compound & space group & functional & hole mass [m₀] \\
\hline
Ba4As2O & Cmce & ML-r2SCAN & 0.72 \\
LaAlS2 & Pm & ML-r2SCAN+rVV10 & 0.38 \\
Ni9H14AgN3O5 & P-1 & ML-r2SCAN+rVV10 & 5.2 \\
Y2Mn3Tl3SbSe8S & C2/m & ML-r2SCAN+rVV10 & 0.99 \\